These calculated values have been blurred a little, so none is exact

{"compound": "GeO2", "space_group": "P42/mnm", "system": "migration of interstitial Al, rutile, charge +3", "method": "approximate HSE06", "kinetic barrier to long-range diffusion (along [0 0 1]) [eV]": 0.85}
{"compound": "MgO", "system": "Cl_O–V_O pair carrying total charge +1, rock-salt", "method": "approximate r2SCAN", "remark": "At the highest saddle the closed shell isn't the lowest electronic state", "kinetic barrier to long-range diffusion (in all three dimensions) [eV]": 4.6}
{"compound": "WS2", "space_group": "P63/mmc", "system": "diffusing H interstitials in the -1 charge state, bulk 2H", "method": "approximate r2SCAN", "remark": "r2SCAN's barrier changed by -0.10 eV from the smaller supercell to the larger, so it may not be converged in the cell's size", "migration barrier (within the (0 0 1) plane) [eV]": 0.3}
{"compound": "fcc Ni", "system": "Re substituting Ni and migrating via a Ni vacancy", "method": "approximate r2SCAN", "migration barrier (in all three dimensions) [eV]": 1.82}
{"compound": "Al2O3", "space_group": "C2/m", "system": "+2 state of Be interstitial, θ-phase", "method": "approximate r2SCAN", "hopping barrier for long-range diffusion (along [0 1 0]) [eV]": 0.8}
{"compound": "ZrO2", "system": "Ca interstitial [+2], monoclinic", "method": "approximate HSE06", "energy barrier for diffusion (excluding formation) (within the (-1 0 2) plane) [eV]": 1.84}
{"compound": "zinc-blende InP", "system": "Be_In with a neighbouring V_In, q = -4", "method": "approximate r2SCAN", "remark": "The guest and the vacancy have formal charges of one sign, so they may repel, and be kept together only by the definition", "activation energy for migration (in all three dimensions) [eV]": 1.92}
{"compound": "rhombohedral YOF", "system": "Zn on interstitial sites carrying total charge +2", "method": "approximate r2SCAN", "long-range migration barrier (within the (0 0 1) plane) [eV]": 2.65}
{"compound": "Si2N2O", "space_group": "Cmc21", "system": "Zr_i with charge +2, orthorhombic, unpaired electrons: 2", "method": "approximate HSE06", "hopping barrier for long-range diffusion (along [0 0 1]) [eV]": 1.47}
{"compound": "Au", "system": "Nb_Au bound to a nearest-neighbour Au vacancy, fcc", "method": "approximate r2SCAN", "activation energy for migration (in all three dimensions) [eV]": 1.17}
{"compound": "rutile TiO2", "system": "La in interstitial configuration, q = +3", "method": "approximate r2SCAN", "remark": "The r2SCAN search in the smaller supercell gave a path whose top lies 0.3 eV above this path's highest saddle in that same cell; r2SCAN's barrier changed by -0.38 eV from the smaller supercell to the larger, so it may not be converged in the cell's size; In r2SCAN a form with the displaced host atom further from the guest, or the host further rearranged, lies up to 0.7 eV below the lowest compact form", "migration energy (in all three dimensions) [eV]": 1.37}
{"compound": "HfSiO4", "system": "+2 state of Mo atom at an interstitial site, zircon-type, unpaired electrons: 2", "method": "approximate HSE06", "migration barrier (along [0 0 1]) [eV]": 1.69}